A fitted model's guesses for materials that may not exist:

| compound | method | remark | metal gate effective work function [eV] |
|---|---|---|---|
| crystalline nickel monocarbide/amorphous hafnium silicate stack, with 2 interfacial O atoms per nm² | ML-r2SCAN | a learned potential made the glass; this method failed a lab check | 4.82 |
| IrNb/amorphous hafnium oxide stack, with 4.5 interfacial O atoms per nm² | ML-r2SCAN | a learned potential made the glass; this method failed a lab check | 4.43 |
| RuSc on amorphous HfO2 | ML-r2SCAN | a learned potential made the glass; this method failed a lab check | 3.53 |
| CoTa/amorphous alumina stack, with 4.5 interfacial O atoms per nm² | ML-r2SCAN | a learned potential made the glass; this method failed a lab check | 4.29 |
| crystalline OsRu on amorphous HfO2 | ML-r2SCAN | a learned potential made the glass; this method failed a lab check | 4.62 |
| W3Ir/amorphous alumina stack | ML-r2SCAN | a learned potential made the glass; this method failed a lab check | 4.26 |
| MgPd/amorphous zirconia stack, with 4.5 interfacial O atoms per nm² | ML-r2SCAN | a learned potential made the glass; this method failed a lab check | 4.21 |
| Co3Ti/amorphous zirconia stack | ML-r2SCAN | a learned potential made the glass; this method failed a lab check | 4.15 |
| largely disordered Ti3Ni/amorphous hafnium oxide stack | ML-r2SCAN | a learned potential made the glass; this method failed a lab check | 3.64 |
| largely disordered TiV/amorphous alumina stack, with 7 interfacial O atoms per nm² | ML-r2SCAN | a learned potential made the glass; this method failed a lab check | 3.58 |
| Ti3Mo/amorphous hafnium oxide stack | ML-r2SCAN | a learned potential made the glass; this method failed a lab check | 3.59 |
| PtAl on amorphous HfSiO4 | ML-r2SCAN | a learned potential made the glass; this method failed a lab check | 4.38 |